These calculated values have been blurred a little, so none is exact

crystal & system & theory & remark & result \\
\hline
α-Al$_{2}$O$_{3}$ & C–Ca defect pair ($\mathrm{C_{Al}}$–$\mathrm{Ca_{Al}}$) & approximate hybrid DFT (HSE06) & the host may rearrange around C_Al–Ca_Al(+2) & transition level above valence band (+2/+1) 0.77 eV \\
baddeleyite-type HfO$_{2}$ & Nb–N defect pair ($\mathrm{Nb_{Hf}}$–$\mathrm{N_{i}}$) & approximate hybrid DFT (HSE06) & Nb_Hf–N_i can rearrange into a lower defect & transition level above valence band (+4/+3) 1.81 eV \\
α-quartz SiO$_{2}$ & substitutional Mg impurity at the Si site ($\mathrm{Mg_{Si}}$) & approximate hybrid DFT (HSE06) & the host may rearrange around Mg_Si(0) & transition level above valence band (0/-1) 1.67 eV \\
sinoite (Si$_{2}$N$_{2}$O) & B–vacancy defect pair ($\mathrm{B_{Si}}$–$\mathrm{V_{O}}$) & approximate hybrid DFT (HSE06) & the host may rearrange around B_Si–v_O(-3); B_Si–v_O(-3) may not be converged; at or just beyond a band edge in HSE06 & transition level above valence band (-1/-3) 6.33 eV \\